melt-quenched amorphous La-Si-O (cation ratio La:Si = 53:47); ML-r2SCAN meta-GGA (remark: a learned potential made the glass); predicted electronic band gap taking tail states into account: 4.51 eV